Calculated results with some random noise added

Formula	Space group	System	Theory	Remark	Result
zinc-blende SZn	-	pair made of a S monovacancy and a Cl-for-S substitution	approximate HSE06	the host may rearrange around Cl_S–v_S(0)	pair binding energy (isolated defects minus complex) for neutral defects 0.64 eV
GaInO₄Zn	P2/m	pair made of an In monovacancy and an Al-for-Zn substitution, ordered arrangement of the alloy atoms	approximate HSE06	Al_Zn–v_In(0) can rearrange into a lower defect; Al_Zn–v_In can rearrange into a lower defect; the host may rearrange around v_In(0)	pair binding energy (isolated defects minus complex) for neutral defects 1.79 eV
monoclinic HfO₂	P2₁/c	pair made of a Ca-for-Hf substitution and a Ca-for-Hf substitution	approximate HSE06	the host may rearrange around Ca_Hf–Ca_Hf(0); the host may rearrange around Ca_Hf(0)	pair binding energy (isolated defects minus complex) for neutral defects -0.14 eV
sapphire (Al₂O₃)	-	pair made of a La-for-Al substitution and a Ge-for-Al substitution	approximate HSE06	-	pair binding energy (isolated defects minus complex) for (Ge_Al-La_Al)¹⁺ formed from Ge_Al¹⁺ + La_Al⁰ 0.07 eV
rutile (O₂Ti)	-	pair made of the H interstitial and a Ti monovacancy	approximate HSE06	sensitive to the host's soft mode	pair binding energy (isolated defects minus complex) for Fermi energy at mid-gap 0.3 eV
h-BN	P6₃/mmc	nitrogen–boron divacancy	approximate HSE06	the host may rearrange around v_B–v_N(-2); v_B can rearrange into a lower defect	pair binding energy (isolated defects minus complex) for (V_B-V_N)²⁻ formed from V_B²⁻ + V_N⁰ 5.8 eV
c-In₂O₃	-	pair made of the F interstitial and a N-for-O substitution	approximate HSE06	N_O–F_i(+1) can rearrange into a lower defect; the host may rearrange around N_O–F_i(+1); N_O–F_i can rearrange into a lower defect; F_i can rearrange into a lower defect	pair binding energy (isolated defects minus complex) for Fermi energy at mid-gap 1.22 eV
diamond-cubic Ge	-	pair made of a substitutional Si dopant and a substitutional In dopant	approximate HSE06	-	pair binding energy (isolated defects minus complex) for Fermi energy at the conduction band edge -0.36 eV
monoclinic ZrO2	P21/c	Cl on O's site next to F on O's site	approximate HSE06	-	pair binding energy (isolated defects minus complex) for (Cl_O-F_O)⁰ formed from Cl_O⁰ + F_O⁰ 0.38 eV
ordered Hf₀.₅Zr₀.₅O₂	Pc	pair made of a Ta-for-Hf substitution and a Si-for-Hf substitution, ordered arrangement of the alloy atoms	approximate HSE06	some electrons of Si_Hf–Ta_Hf(-4) may be the host's own; Si_Hf–Ta_Hf(-4) may not be converged; some electrons of Si_Hf(-2) may be the host's own; some electrons of Ta_Hf(-4) may be the host's own	pair binding energy (isolated defects minus complex) for Fermi energy at the conduction band edge -0.63 eV
zinc-blende Si₀.₅Ge₀.₅	F4̄3m	pair made of the H interstitial and the F interstitial, ordered arrangement of the alloy atoms	approximate HSE06	F_i can rearrange into a lower defect	pair binding energy (isolated defects minus complex) for (Fᵢ-Hᵢ)⁰ formed from Fᵢ¹⁻ + Hᵢ¹⁺ 1.37 eV
diamond cubic Si	Fd-3m	N on Si's site next to interstitial F	approximate HSE06	-	pair binding energy (isolated defects minus complex) for neutral defects 2.29 eV
2H-MoS₂	-	pair made of a Mo monovacancy and a Nb-for-Mo substitution	approximate HSE06	-	pair binding energy (isolated defects minus complex) for neutral defects 0.32 eV
zinc-blende CSi	-	pair made of the H interstitial and the H interstitial	approximate HSE06	-	pair binding energy (isolated defects minus complex) for (Hᵢ-Hᵢ)⁰ formed from Hᵢ¹⁻ + Hᵢ¹⁺ 1.16 eV
hexagonal GaN	-	pair made of the H interstitial and a Sn-for-Ga substitution	approximate HSE06	-	pair binding energy (isolated defects minus complex) for neutral defects 1.81 eV
β-Ga2O3	C2/m	Mg on Ga's site next to interstitial H	approximate HSE06	-	pair binding energy (isolated defects minus complex) for (Mg_Ga-Hᵢ)⁰ formed from Mg_Ga¹⁻ + Hᵢ¹⁺ 0.54 eV
zinc-blende GaAs	F-43m	Mg on Ga's site next to Se on As's site	approximate HSE06	-	pair binding energy (isolated defects minus complex) for Fermi energy at mid-gap 0.81 eV
Si2N2O	Cmc21	B on Si's site next to N on O's site	approximate HSE06	-	pair binding energy (isolated defects minus complex) for (B_Si-N_O)¹⁻ formed from B_Si¹⁻ + N_O⁰ 0.44 eV
cubic Sc2O3	Ia-3	Zr on Sc's site next to Zr on Sc's site	approximate HSE06	-	pair binding energy (isolated defects minus complex) for (Zr_Sc-Zr_Sc)⁰ formed from Zr_Sc¹⁻ + Zr_Sc¹⁺ 0.32 eV
tetragonal rutile O₂Sn	-	pair made of a N-for-O substitution and a F-for-O substitution	approximate HSE06	-	pair binding energy (isolated defects minus complex) for neutral defects 1.19 eV
rock-salt MgO	-	pair made of a F-for-O substitution and a F-for-O substitution	approximate HSE06	-	pair binding energy (isolated defects minus complex) for neutral defects 1.05 eV
HfSiO4	I41/amd	P on Si's site next to a vacancy of Si	approximate HSE06	P_Si–v_Si(+1) can rearrange into a lower defect; P_Si–v_Si can rearrange into a lower defect; v_Si(0) can rearrange into a lower defect; v_Si can rearrange into a lower defect	pair binding energy (isolated defects minus complex) for (P_Si-V_Si)¹⁺ formed from P_Si¹⁺ + V_Si⁰ 0.28 eV
2H-Se₂W	-	pair made of a P-for-Se substitution and a N-for-Se substitution	approximate HSE06	-	pair binding energy (isolated defects minus complex) for Fermi energy at the valence band edge -0.26 eV
diamond (C)	-	pair made of a substitutional Si dopant and a substitutional Mg dopant	approximate HSE06	-	pair binding energy (isolated defects minus complex) for (Mg_C-Si_C)¹⁻ formed from Mg_C¹⁻ + Si_C⁰ 0.51 eV